Formula, Space group, Method, Direct absorption onset at α = 1 μm⁻¹ [eV]
Sr2InGaSe5, "Cmc21, no. 36", ML-r²SCAN+rVV10 shifted to the HSE06 gap, 2.15
RbAgZrSe3, "Cmcm, no. 63", ML-r²SCAN+rVV10 shifted to the HSE06 gap, 1.30
Li3Gd3ZrTe8, "R-3m, no. 166", ML-r²SCAN shifted to the HSE06 gap, 1.30
SrAgLaF6, "P-31c, no. 163", ML-r²SCAN shifted to the HSE06 gap, 6.08
RbBr, "Pm-3m, no. 221", ML-r²SCAN+rVV10 shifted to the HSE06 gap, 5.65
RbNpSe2F, P21/m, ML-r²SCAN+rVV10 shifted to the HSE06 gap, 2.33
K2Li2PuSe4, "C2/m, no. 12", ML-r²SCAN+rVV10 shifted to the HSE06 gap, 1.58
MgZn2TeO6, "C2/c, no. 15", ML-r²SCAN shifted to the HSE06 gap, 3.90
BaPtS2, "Cmcm, no. 63", ML-r²SCAN+rVV10 shifted to the HSE06 gap, 1.61
Tl6RuF12, "R-3, no. 148", ML-r²SCAN shifted to the HSE06 gap, 2.18
Be2InNbO6, R3, ML-r²SCAN+U shifted to the HSE06 gap, 5.10
LaMoN3, Pmc21, ML-r²SCAN shifted to the HSE06 gap, 2.18